The numbers that follow are not calculations or measurements: all are machine-learned estimates of what the specified method would give. Some random noise has been added.

The value we adopt for the surrogate HSE06 association energy (energy released on pairing, with all species neutral) of Al on the Ge sublattice with Al on the Ge sublattice as its nearest neighbour in SiGe (F-43m) is 0.08 eV.
The pair binding energy for the Zn interstitial as a nearest neighbour of the Si_Ge substitutional defect in germanium (remark: all defects neutral), according to surrogate HSE06, is 0.04 eV.
Note on the Y-on-Ge substitution as a nearest neighbour of O on a host lattice site in Ge: complex binding energy (sum of the two neutral formation energies minus that of the neutral pair) with surrogate HSE06 is 3.4 eV.
As for silicon with Be on a host lattice site sitting right next to one Ge atom in place of a host Si atom, the binding energy (drop in energy from two distant neutral defects to one neutral pair) with surrogate HSE06 comes out at 0.3 eV.
Question: For the nearest-neighbour configuration of Ag on the Ge sublattice and the O_i defect in SiGe, what is the pair binding energy (energy of the isolated neutral defects minus that of the neutral pair) in surrogate HSE06? Answer: about 0.85 eV.
In the case of the complex formed when H at an interstitial site joins a vacancy decorated with two Bi on adjacent substitutional sites in silicon (remark: all defects neutral), the stepwise interstitial binding energy from surrogate HSE06 is 2.76 eV.
The surrogate HSE06 functional places the neutral-pair binding energy (positive when the pair is more stable than its separate neutral parts) for W at a site normally held by Ge with Li at an interstitial site as its nearest neighbour in SiGe (F-43m) at 1.44 eV.
Using surrogate HSE06, we find that the incremental interstitial binding energy for the defect in Si (Fd-3m) made by adding one Fe atom in an interstitial position to a cluster of four Bi substituted next to a vacancy (remark: all defects neutral) is about 0.55 eV.
Surrogate HSE06 puts the neutral-state binding energy for an extra Sc atom between lattice sites adjacent to the Sn-on-Si substitution in silicon at 0.30 eV.
For reference, the surrogate HSE06 defect-pair binding energy (all species neutral, positive for attraction) for the B interstitial and a single Mn interstitial on neighbouring sites in SiGe, ordered as zinc blende (the real alloy is random) is 2.6 eV.
For a system consisting of a single La atom replacing Ge and Pd on the Ge sublattice on neighbouring sites in Ge (Fd-3m) (remark: all defects neutral), the surrogate HSE06 defect-defect binding energy is about 1.8 eV.
For a system consisting of a substitutional Li atom and the Cd_Ge substitutional defect side by side in Ge (Fd-3m), the surrogate HSE06 complex binding energy (sum of the two neutral formation energies minus that of the neutral pair) is 1.2 eV.
Density functional theory with surrogate HSE06 puts the incremental interstitial binding energy for the defect in silicon made by adding interstitial Sc to a monovacancy with one C substituted in its first shell (remark: all defects neutral) at 4.6 eV.
Evaluating the pair binding strength (energy by which the neutral pair lies below its separate neutral constituents) for Cu substituting for Ge with the Al interstitial as its nearest neighbour in SiGe with surrogate HSE06 gives 3.1 eV.
The surrogate HSE06 functional places the neutral-pair binding energy (positive when the pair is more stable than its separate neutral parts) for the Ga-on-Ge substitution adjacent to the Al_Ge substitutional defect in germanium at -0.2 eV.
Going by surrogate HSE06, the defect binding energy (pair and separate parts all uncharged, positive means bound) for substitutional Se on the Ge site immediately neighbouring a single Re atom replacing Ge in SiGe, ordered as zinc blende (the real alloy is random) should be about 1.63 eV.
The trap binding energy (last interstitial only, all species neutral, positive if trapped) that surrogate HSE06 assigns to the complex formed when an extra Zr atom between lattice sites joins a single Sn4V defect in Si is 1.5 eV.
The surrogate HSE06 number for the pair dissociation energy (energy needed to split the neutral pair into isolated neutral defects) of Nb occupying one Ge site adjacent to the O_Ge substitutional defect in Ge (Fd-3m) is 2.5 eV.
